formula, symmetry, theory, remark, result
Sr2AlSbTe5, Cmc21, ML-r2SCAN, -, r2SCAN-calculated ε_inf 9.6
amorphous Se41Nb23As19Te17, -, ML-r2SCAN with HSE06's shift, a learned potential made the glass; this method failed a lab check, estimated Eg (Tauc) 1.33 eV